Task: estimate the ML-HSE06 + spin-orbit coupling result for the In0.6875Al0.1875Ga0.125As–InAlAs (68.75% In) heterointerface on GaSb(110) (remark: this method failed a lab check).
Answer: conduction band offset (In0.6875Al0.3125As relative to In0.6875Al0.1875Ga0.125As) 0.15 eV

Q: What does ML-HSE06 + spin-orbit coupling give for the InGaN (18.75% In)–InAlN (18.75% In) heterointerface on In0.1875Al0.8125N(0001) (remark: this method failed a lab check)?
A: The conduction band offset (In0.1875Al0.8125N relative to In0.1875Ga0.8125N) is 0.86 eV.

Task: estimate the ML-HSE06 + spin-orbit coupling result for the GaSb–Hg0.3125Mg0.6875Se0.3125Te0.6875 heterointerface on GaSb(001) (remark: this method failed a lab check).
Answer: conduction band offset (Hg0.3125Mg0.6875Se0.3125Te0.6875 relative to GaSb) -0.07 eV

Task: estimate the ML-HSE06 + spin-orbit coupling result for CdS0.375Se0.5625Te0.0625/Zn0.0625Mg0.9375Se on GaAs(110) (remark: this method failed a lab check).
Answer: conduction band offset (Zn0.0625Mg0.9375Se relative to CdS0.375Se0.5625Te0.0625) 1.12 eV

Task: estimate the ML-HSE06 + spin-orbit coupling result for the InGaAs (43.75% In)–Al0.25Ga0.75As0.875Sb0.125 heterointerface on GaAs(001) (remark: this method failed a lab check).
Answer: conduction band offset (Al0.25Ga0.75As0.875Sb0.125 relative to In0.4375Ga0.5625As) 0.53 eV

Task: estimate the ML-HSE06 + spin-orbit coupling result for the MgSTe (75% Te)–ZnMgTe (31.25% Zn) heterointerface on MgSe0.1875Te0.8125(110) (remark: this method failed a lab check).
Answer: conduction band offset (Zn0.3125Mg0.6875Te relative to MgS0.25Te0.75) 0.22 eV

Q: What does ML-HSE06 + spin-orbit coupling give for the In0.625Al0.25Ga0.125As–InAlP (18.75% In) heterointerface on InP(110) (remark: this method failed a lab check)?
A: The conduction band offset (In0.1875Al0.8125P relative to In0.625Al0.25Ga0.125As) is 0.21 eV.

Task: estimate the ML-HSE06 + spin-orbit coupling result for the CdSeTe (62.5% Te)–CdTe heterointerface on CdTe(110) (remark: this method failed a lab check).
Answer: conduction band offset (CdTe relative to CdSe0.375Te0.625) 0.42 eV

Q: What does ML-HSE06 + spin-orbit coupling give for Al0.625Ga0.375As/Al0.75Ga0.25As0.75Sb0.25 on GaAs(001) (remark: this method failed a lab check)?
A: The conduction band offset (Al0.75Ga0.25As0.75Sb0.25 relative to Al0.625Ga0.375As) is -0.14 eV.

Q: What does ML-HSE06 + spin-orbit coupling give for the In0.1875Ga0.8125As0.0625Sb0.9375–AlAs heterointerface on In0.3125Ga0.6875Sb(001) (remark: this method failed a lab check)?
A: The conduction band offset (AlAs relative to In0.1875Ga0.8125As0.0625Sb0.9375) is 0.03 eV.

Q: What does ML-HSE06 + spin-orbit coupling give for the InAlAs (93.75% In)–In0.1875Al0.75Ga0.0625As heterointerface on In0.375Al0.625As(001) (remark: this method failed a lab check)?
A: The conduction band offset (In0.1875Al0.75Ga0.0625As relative to In0.9375Al0.0625As) is 0.89 eV.

Q: What does ML-HSE06 + spin-orbit coupling give for the SiGe (18.75% Ge)–SiGe (21.875% Ge) heterointerface on Si0.25Ge0.75(001) (remark: this method failed a lab check)?
A: The conduction band offset (Si0.78125Ge0.21875 relative to Si0.8125Ge0.1875) is 0.03 eV.

Task: estimate the ML-HSE06 + spin-orbit coupling result for the GaSb–CdMgS (25% Cd) heterointerface on GaAs(110) (remark: this method failed a lab check).
Answer: conduction band offset (Cd0.25Mg0.75S relative to GaSb) 0.27 eV

Q: What does ML-HSE06 + spin-orbit coupling give for the InGaP (81.25% In)–AlAsSb (12.5% Sb) heterointerface on InP(001) (remark: this method failed a lab check)?
A: The conduction band offset (AlAs0.875Sb0.125 relative to In0.8125Ga0.1875P) is 0.32 eV.

Q: What does ML-HSE06 + spin-orbit coupling give for the SiGe (96.875% Ge)–SiGe (56.25% Ge) heterointerface on Ge(110) (remark: this method failed a lab check)?
A: The conduction band offset (Si0.4375Ge0.5625 relative to Si0.03125Ge0.96875) is -0.10 eV.

Task: estimate the ML-HSE06 + spin-orbit coupling result for the In0.1875Al0.625Ga0.1875N–InAlN (25% In) heterointerface on AlN(0001) (remark: this method failed a lab check).
Answer: conduction band offset (In0.25Al0.75N relative to In0.1875Al0.625Ga0.1875N) -0.12 eV